Estimates, from a fitted model

For each compound: ML-estimated Debye temperature Θ_D [kelvin]; ML-estimated bulk modulus [GPa]
Mn20Ni11: 403 97
Ag2GeSe4Sr: 176 40.6
HfMg: 259 66
LaNiAs0.3P0.7O [P4/nmm, #129]: 296 104
La5Pb3Ti: 163 50.1
OsSi2: 492 222
GeHgNi5: 315 169
BrO: 139 8.9
AlNZr2: 537 157
Rb4Sn23: 166 33.8
Ta4Re2Te8 [R-3]: 153 46.6
Ta5AlSn2: 280 176
CaGe7Pd3: 269 103
BaAl2As2: 295 49.6
YbPtGe2.7Si0.3: 239 106
Ba0.74Pr0.26Pb3: 132 36.7
Be3O4Sr2Te: 393 79
MoPt8: 259 271
MnB1.94S0.06: 831 173
MgHfSe3: 241 57
As3BeCo2Tb: 357 111
CaP2Sb2: 253 40.1
CrGdSe2: 233 62
CuF6FeH4N: 327 36.6